At the ML-HSE06 hybrid DFT level, rhombohedral TlSr<sub>2</sub>SbO<sub>6</sub> [R-3] shows a predicted bandgap energy of 2.2 eV. According to ML-HSE06 hybrid DFT, triclinic Mg<sub>2</sub>Sn(Se<sub>4</sub>)(OH)<sub>6</sub>·6H<sub>2</sub>O [P-1] has a predicted bandgap energy of 1.8 eV. According to ML-HSE06 hybrid DFT, cubic Tl<sub>2</sub>MgO<sub>4</sub> [Fd-3m] has a predicted bandgap energy of 1.7 eV. According to ML-HSE06 hybrid DFT, ordered K<sub>0.2</sub>Rb<sub>0.8</sub>I [Immm] has a predicted bandgap energy of 4.9 eV. According to ML-HSE06 hybrid DFT, MgCs2SiTe4 [C2/c] has a predicted bandgap energy of 2.1 eV. According to ML-HSE06 hybrid DFT, monoclinic Ag<sub>2</sub>LaRhO<sub>4</sub> [C2/m] has a predicted bandgap energy of 2.3 eV. At the ML-HSE06 hybrid DFT level, trigonal Fr<sub>3</sub>KCs<sub>2</sub>H<sub>6</sub> [P-3m1] shows a predicted bandgap energy of 2.8 eV. According to ML-HSE06 hybrid DFT, Ce2InSe [P4/mmm] has a predicted bandgap energy of 0.0 eV.